Machine-learning estimates, not calculations

2H-MoS2 [P63/mmc], complex of S in place of one Mo atom and a vacancy on the S site
functional: ML-HSE06
remark: shallow levels aren't counted
transition level below conduction band (0/-1): 0.84 eV